Estimated by a model fitted to DFT

Within estimated r2SCAN+rVV10, rhombohedral alumina(01$\bar{1}$2) with a hexagonal zinc(0001) overlayer (remark: this method failed a lab check: work of separation) is found to have a work of separation of 0.67 J/m².

Within estimated r2SCAN+rVV10, rhombohedral Ba$_2$BiSbO$_6$(10$\bar{1}$4) with a cubic carbon(110) overlayer is found to have a work of separation of 1.96 J/m².

Within estimated r2SCAN+rVV10, P42/mbc SeO2(100) on Pnma SrCaGe(001) is found to have a work of separation of 2.83 J/m².

zinc-blende aluminum antimonide (100) with a cubic calcium telluride (100) overlayer was studied in estimated r2SCAN+rVV10, where its work of separation equals 0.76 J/m².